Surrogate-model predictions

P4132 Nb3Al2C(100) on Fm-3m NaF(100) | ML-r2SCAN+rVV10 (remark: this method failed a lab check: work of separation) | work of separation 0.8 J/m²
TiAl(110)/MgSiAs$_{2}$(110) junction | ML-r2SCAN+rVV10 (remark: this method failed a lab check: work of separation) | work of separation 1.8 J/m²
Sn(110)/MgV$_{2}$O$_{6}$(001) junction | ML-r2SCAN+rVV10 (remark: this method failed a lab check: work of separation) | work of separation 0.4 J/m²
Nb$_{2}$Se$_{3}$(10-1)/hexagonal CdS(11-20) junction | ML-r2SCAN+rVV10 (remark: this method failed a lab check: work of separation) | work of separation 0.4 J/m²
Ba$_{2}$BiSbO$_{6}$(01-12)/KMnF$_{3}$(100) junction | ML-r2SCAN+rVV10 | work of separation 1.4 J/m²
R-3m BaSiF6(10-10) on Pm-3m CsPbF3(100) | ML-r2SCAN+rVV10 | work of separation 0.4 J/m²
BaNbO$_{3}$(110)/tetragonal BaTiO$_{3}$(110) junction | ML-r2SCAN+rVV10 (remark: this method failed a lab check: work of separation) | work of separation 3.3 J/m²
InGaAs$_{2}$(100) [zincblende (110)]/Rb$_{2}$PbCl$_{6}$(110) junction | ML-r2SCAN+rVV10 | work of separation 0.8 J/m²
Si(111)/HgCdTe$_{2}$(001) [zincblende (100)] junction | ML-r2SCAN+rVV10 | work of separation 1.3 J/m²
Zr$_{5}$Si$_{3}$(0001)/PtIn$_{2}$(111) junction | ML-r2SCAN+rVV10 | work of separation 3.2 J/m²
Nb$_{5}$Si$_{3}$(100)/Cs$_{2}$PbCl$_{6}$(100) junction | ML-r2SCAN+rVV10 (remark: this method failed a lab check: work of separation) | work of separation 1.2 J/m²
P6/mmm SrAg5(0001) on P-3m1 NiTe2(0001) | ML-r2SCAN+rVV10 | work of separation 1.3 J/m²
Im-3m Cs(111) on P63/mmc Nb4AlC3(0001) | ML-r2SCAN+rVV10 | work of separation 0.7 J/m²
Ce(111)/O-terminated delafossite-structured PtCoO$_{2}$(01−11) interface | ML-r2SCAN+rVV10 (remark: this method has passed no lab check, and failed one on pairs that react) | work of separation 4.1 J/m²
P63/mmc Ti(10-11) on Pm-3m TlCl(110) | ML-r2SCAN+rVV10 (remark: this method failed a lab check: work of separation) | work of separation 1.8 J/m²
Co$_{2}$Si(100)/Nb$_{5}$B$_{6}$(010) junction | ML-r2SCAN+rVV10 | work of separation 6 J/m²
PdCoO$_{2}$(01-15)/Nb$_{5}$Se$_{4}$(100) junction | ML-r2SCAN+rVV10 | work of separation 1.4 J/m²
P42/mnm TaO2(110) on Fm-3m Co(100) | ML-r2SCAN+rVV10 | work of separation 2 J/m²
Sb$_{2}$Te$_{2}$Se(0001)/Rb$_{2}$O(111) junction | ML-r2SCAN+rVV10 | work of separation 0.3 J/m²
LiPb(10-11)/Y$_{2}$GeO$_{5}$(20-1) junction | ML-r2SCAN+rVV10 (remark: this method failed a lab check: work of separation) | work of separation 1 J/m²
LaZn$_{5}$(10-10)/Co$_{2}$MnGe(111) junction | ML-r2SCAN+rVV10 | work of separation 3.7 J/m²
V(110)/Ta-terminated TaN(10−11) (tungsten carbide type) interface | ML-r2SCAN+rVV10 (remark: this method has passed no lab check, and failed one on pairs that react) | work of separation 4.7 J/m²
PdHg(111)/Zr$_{5}$Te$_{4}$(110) junction | ML-r2SCAN+rVV10 | work of separation 1.7 J/m²
Ba$_{2}$BiSbO$_{6}$(10-11)/Ca$_{2}$Pt$_{3}$O$_{8}$(0001) junction | ML-r2SCAN+rVV10 | work of separation 1.5 J/m²
TbHg(100)/NaMgF$_{3}$(001) junction | ML-r2SCAN+rVV10 (remark: this method failed a lab check: work of separation) | work of separation 0.9 J/m²
Au(001)/Al$_{2}$O$_{3}$(100) (β-gallia type) interface | ML-r2SCAN+rVV10 (remark: this method failed a lab check: a work of adhesion's change between two substrates) | work of separation 0.5 J/m²
ZrH$_{2}$(101)/As$_{2}$S$_{3}$(010) junction | ML-r2SCAN+rVV10 (remark: this method failed a lab check: work of separation) | work of separation 1.1 J/m²
NiAs(10-11)/Au(110) junction | ML-r2SCAN+rVV10 | work of separation 2.2 J/m²
Cc Ga2Se3(010) on F-43m YNiSb(110) | ML-r2SCAN+rVV10 | work of separation 1.5 J/m²
Cu(100)/PtIn$_{2}$(110) junction | ML-r2SCAN+rVV10 | work of separation 2.6 J/m²
Cr$_{2}$AlC(0001)/BaCl$_{2}$(100) junction | ML-r2SCAN+rVV10 (remark: this method failed a lab check: work of separation) | work of separation 0.7 J/m²
InSb(100)/PrOCl(001) junction | ML-r2SCAN+rVV10 | work of separation 0.2 J/m²